Surrogate-model predictions for real and hypothetical materials (not simulated directly):

Crystal & Space group & System & Method & Remark & Result \\
\hline
Ni4GePt2Se9 & Imm2, No. 44 & - & ML-r2SCAN meta-GGA & - & intensity reflection coefficient at 550 nm 46.3 % \\
Sr5Te3As2Se4 & C2/m & at 300 K & ML-r²SCAN+rVV10 & - & lattice thermal conductivity along the c axis 1.44 W/m·K \\
Nd3YV6O16 & P6_3, No. 173 & - & ML-r²SCAN+U and HSE06 & - & effective d33 along the optimum direction 3.6 pC/N \\
Fm-3m CoSi2(111) on Im-3m W(110), fit 2 & - & - & ML-r²SCAN+rVV10 & - & minimum atom–atom distance between film and substrate 2.44 Å \\
Fe78B15P7 metallic glass & - & - & ML-r2SCAN meta-GGA & a learned potential made the glass & mean bond length ⟨d⟩ 2.494 Å \\
C6H8BNaN4 & Cmc2_1, No. 36 & - & ML-r²SCAN+rVV10 & - & effective hole mass along the crystallographic c axis 8.3 m_e \\
CaMg2Br6 & P-31m, No. 162 & - & ML-r²SCAN+rVV10 shifted to the HSE06 gap & - & index of refraction along c at a wavelength of 589 nm 1.85 \\
CaMn2Zn2 & P31m, No. 157 & - & ML-r2SCAN meta-GGA & - & mean atomic volume 19.1 Å³ per atom \\
La2PtGa10 & I4/mmm & - & ML-r2SCAN meta-GGA & - & imaginary dielectric function ε2 (interband only) at 1.5 eV 33.2 \\
MnIr3 & Imm2 & - & ML-r2SCAN meta-GGA & - & worst-axis ρ0λ 18.3 ×10⁻¹⁶ Ω m² \\
Ni5GaB & P4/mmm, No. 123 & - & ML-r2SCAN meta-GGA & - & modulus of hydrostatic compression 216 GPa \\
CaIrCl6 & C2/m & - & ML-r²SCAN+rVV10 & - & conduction-band density-of-states effective mass 9.1 m_e \\